Neural-network predictions for real and hypothetical materials (not calculations)

1. Ru₂RhGa₃ (P2₁2₁2₁, no. 19), (011) facet: ML-r2SCAN work function Φ 4.70 eV